{"formula": "Ag2F(01-11) on top of RhTe(10-10)", "xc": "ML-r2SCAN+rVV10", "remark": "this method failed a lab check", "work of separation [J/m²]": 0.9}
{"formula": "Lu(0001) on top of SnO2(110)", "xc": "ML-r2SCAN+rVV10", "remark": "this method failed a lab check", "work of separation [J/m²]": 5.0}
{"formula": "Pm-3m TbMg(110) on Pm-3m RuAl(110)", "xc": "ML-r2SCAN+rVV10", "remark": "this method failed a lab check", "work of separation [J/m²]": 3.5}
{"formula": "KCl(100) on top of TiAl3(001)", "xc": "ML-r2SCAN+rVV10", "remark": "this method failed a lab check", "work of separation [J/m²]": 0.5}
{"formula": "hexagonal ZnS(0001)A [4H polytype] on top of Li2Se(111)", "xc": "ML-r2SCAN+rVV10", "remark": "this method failed a lab check", "work of separation [J/m²]": 0.5}
{"formula": "Ni3Se2(10-11) on top of CaF2(111), lattice match 2", "xc": "ML-r2SCAN+rVV10", "remark": "this method failed a lab check", "work of separation [J/m²]": 0.3}
{"formula": "PdCoO2(0001) on top of Cd2Si(110) (Fm-3m)", "xc": "ML-r2SCAN+rVV10", "remark": "this method failed a lab check", "work of separation [J/m²]": 4.1}
{"formula": "LaB6(111) on top of PbZrO3(100), lattice match 2", "xc": "ML-r2SCAN+rVV10", "remark": "this method failed a lab check", "work of separation [J/m²]": 0.8}
{"formula": "TiRe(110) on top of Na3Sm(0001) (P63/mmc)", "xc": "ML-r2SCAN+rVV10", "remark": "this method failed a lab check", "work of separation [J/m²]": 2.0}
{"formula": "Ta(110) on top of CaSe(100)", "xc": "ML-r2SCAN+rVV10", "remark": "this method failed a lab check", "work of separation [J/m²]": 1.2}
{"formula": "Y2Ti2O7(110) on top of ScGe(010)", "xc": "ML-r2SCAN+rVV10", "remark": "this method failed a lab check", "work of separation [J/m²]": 1.4}
{"formula": "AlF3(11-20) on top of SiO2(100) (P41212)", "xc": "ML-r2SCAN+rVV10", "remark": "this method failed a lab check", "work of separation [J/m²]": 2.4}